Approximate values from a learned model for possibly hypothetical materials (not first-principles results):

TiCuAuGa [F-43m] by ML-r2SCAN => plasma frequency 4.59 eV
Tl2MnTi3S8 [R-3m] by ML-r2SCAN => bulk modulus 49.7 GPa
ordered CdTe0.25Se0.75 [P-43m], migration of the Cd interstitial, ion charge: 2, path: the easiest by ML-HSE06 on a learned potential's paths => migration barrier 0.51 eV
layered hexagonal MgMoN2, Mg vacancy (V_Mg) diffusion, ion charge: 2, path: the easiest by ML-r²SCAN on a learned potential's paths => migration barrier 2.19 eV
BiInO2Se [P2_1/m], Mn atom occupying an In lattice site by ML-r²SCAN with HSE06 band edges (remark: further charges may be stable) => transition level above valence band (0/-1) 1.00 eV
Ba4NdMn3O12 [R-3m] by ML-r²SCAN+U => plasma frequency 0.72 eV
La2VRh3Si4 [P-4m2], single Rh ↔ V site swap, charge: 0 by ML-r2SCAN => energy to exchange two nearby atoms -0.04 eV
Al0.6875Ga0.3125P0.625Sb0.375/GaAs0.3125Sb0.6875 grown on GaAs0.625P0.375(001) by ML-HSE06+SOC (remark: this method failed a lab check) => hole barrier from the first layer into the second -0.83 eV
Pd3Te4S2 [C2/m] by ML-r2SCAN => estimated band gap 0.00 eV
hexagonal K3P(0001) covered by zircon-type GdVO4(100) by ML-r²SCAN+rVV10 (remark: this method failed a lab check) => work of separation 0.59 J/m²
CuMnPtSe4 [P-62m] by ML-r2SCAN => formation energy -0.44 eV/atom
InSe(0001) [P-6m2] covered by monoclinic ZrSe3(001) by ML-r²SCAN+rVV10 (remark: this method failed a lab check) => work of separation 0.26 J/m²
VPd2 on InAs(001) by ML-r²SCAN with HSE06 band edges (remark: this method failed a lab check) => electron barrier -0.31 eV
SrAg3Rh4O12 [Im-3] by ML-r2SCAN => estimated band gap 0.00 eV
tetragonal NbP(103) deposited on rhombohedral Y6WO12(10-11) by ML-r²SCAN+rVV10 with HSE06 band edges (remark: this method failed a lab check) => electron barrier 0.72 eV
amorphous Nb2O5/ML WSe2 gate stack by ML-r²SCAN with hybrid band edges (remark: a learned potential made the glass; this method failed a lab check) => electron barrier -0.52 eV
Rb2PdI6 (110) surface [Fm-3m], from the bulk band edges by ML-r²SCAN+rVV10 => ionization energy 6.05 eV
Cmce Ga(001) on Fm-3m NdSb(100) by ML-r²SCAN+rVV10 (remark: this method failed a lab check) => work of separation 1.00 J/m²
ML ZrNCl contacted by Nb2CS2 by ML-r²SCAN+rVV10 => unrelaxed work of separation 0.25 J/m²
Nb, dilute Ge dopant by ML-r2SCAN => heat of solution from its element -1.02 eV
Rh2S3 [R-3m], (0001) surface, from the bulk band edges by ML-r²SCAN+rVV10 => ionization energy 6.01 eV
La4ScAl2Cu3 [P4/mmm], (110) surface by an ML model of the study of adsorption in HSE06 (starting from r²SCAN's structures) => adsorption energy of OH by HSE06 -2.19 eV
amorphous Fe45P48Si7 by ML-r2SCAN (remark: a learned potential made the glass) => formation energy -0.16 eV/atom
Sc3RuC2 [P6_3/mmc] by ML-r2SCAN => formation energy -0.45 eV/atom